Estimates, from a fitted model

Columns: ML-estimated highest zone-center phonon frequency [cm⁻¹]; ML-estimated total thermal conductivity [W m⁻¹ K⁻¹]; ML-estimated volume per atom [Å³/atom]
Cr$_3$TcO$_8$: 812 8.7 10.00
chlorine pentafluoride: 879 1.09 14.99
Nd3FeSi2O10: 954 2.86 12.48
B3NdO10Sr4: 1312 1.42 13.95
AlP2: 481 8.5 17.67
Rb$_3$BaSb$_2$I$_9$Br$_2$: 169 0.243 43.4
NbAg$_3$S$_4$: 415 1.10 25.1
Ge$_{0.93}$Sn$_{0.07}$: 293 9.6 23.4
AlSeF (P3m1): 540 4.91 18.54
V$_5$N$_3$: 651 24.1 10.09
KAgS$_5$: 469 0.84 24.4
ZnGe$_2$: 241 24.0 20.0
CsP$_2$O$_6$: 1279 1.69 16.65
Pb$_3$Cl$_8$: 265 0.59 27.0
BrNO (R3m): 1579 2.20 21.7
SnTe$_3$: 171 3.62 32.3
CsHg$_5$F$_{11}$: 411 0.82 16.26
CsLiF$_3$: 443 1.17 16.75
Rb$_2$HfI$_6$: 177 0.497 42.3
K$_6$NbPRu$_3$O$_{14}$: 1022 1.48 15.64
NbAg(PSe$_3$)$_2$: 495 1.66 23.8
Zr$_3$SiGe$_2$: 363 18.7 18.15
CaGa$_{3.8}$Al$_{0.2}$O$_7$: 845 4.42 13.37
GdFe3(LaO3)4: 671 3.36 12.87